Surrogate-model predictions

crystal & space group & case & theory & remark & result \\
\hline
ferroelectric orthorhombic HfO2 & - & Na_i–H_i & ML-predicted HSE06 & shallow levels aren't counted & transition level above valence band (+2/0) 3.8 eV \\
4H-SiC & - & Sn_C–Sc_Si & surrogate HSE06 & shallow levels aren't counted & transition level below conduction band (+4/+3) 3.14 eV \\
corundum Al2O3 & - & vacancy-mediated Te diffusion on the O sublattice, q = 0 & ML-estimated HSE06 & - & migration barrier 4.99 eV \\
β-Si3N4 & P63/m & interstitial Cr next to interstitial H & ML-HSE06 & - & binding energy (positive if they attract) (Cr_i(0) + H_i(-1) → Cr_i–H_i(-1)) 0.99 eV \\
α-quartz SiO2 & No. 154 & Mg_Si–As_O & surrogate HSE06 & shallow levels aren't counted & transition level below conduction band (+3/+2) 6.18 eV \\
monoclinic ZrO2 & P21/c & Cu on Zr's site next to interstitial H & ML-HSE06 & - & binding energy (positive if they attract) (Cu_Zr(-2) + H_i(+1) → Cu_Zr–H_i(-1)) 1.21 eV \\
GaAs & F-43m & C migration by the vacancy mechanism, zinc-blende, on As's site, paired with a vacancy of As, charge +2 & ML-r2SCAN & - & migration barrier 2.32 eV \\
hexagonal La2O3 & - & O_i–Sn_La & ML-HSE06 & shallow levels aren't counted & transition level below conduction band (+1/-1) 3.44 eV \\
monoclinic Ga2O3 & - & O_i–Va_Ga & estimated HSE06 & - & binding energy (positive if they attract) (v_Ga(+1) + O_i(0) → v_Ga–O_i(+1)) 2.24 eV \\